# Estimates from a network trained on simulations for materials that may not exist

crystal & method & remark & result \\
\hline
junction between Ge$_{0.5}$Si$_{0.5}$ and Ge$_{0.625}$Si$_{0.375}$ grown on Si(001) & ML-HSE06 + SOC & this method failed a lab check & band offset VBM(Si$_{0.5}$Ge$_{0.5}$) − VBM(Si$_{0.375}$Ge$_{0.625}$) -0.14 eV \\
junction between Al$_{0.5}$In$_{0.5}$As and InP$_{0.875}$As$_{0.125}$ grown on InP(001) & ML-HSE06 + SOC & this method failed a lab check & band offset VBM(In$_{0.5}$Al$_{0.5}$As) − VBM(InAs$_{0.125}$P$_{0.875}$) 0.09 eV \\
junction between In$_{0.25}$Al$_{0.5625}$Ga$_{0.1875}$N and Mg$_{0.375}$Cd$_{0.0625}$Zn$_{0.5625}$O grown on GaN(0001) & ML-HSE06 + SOC & this method failed a lab check & band offset VBM(In$_{0.25}$Al$_{0.5625}$Ga$_{0.1875}$N) − VBM(Mg$_{0.375}$Cd$_{0.0625}$Zn$_{0.5625}$O) 0.13 eV \\
junction between Ga$_{0.875}$Al$_{0.125}$As and ZnS$_{0.6875}$Se$_{0.0625}$Te$_{0.25}$ grown on In$_{0.625}$Ga$_{0.375}$P(001) & ML-HSE06 + SOC & this method failed a lab check & band offset VBM(Al$_{0.125}$Ga$_{0.875}$As) − VBM(ZnS$_{0.6875}$Se$_{0.0625}$Te$_{0.25}$) 0.60 eV \\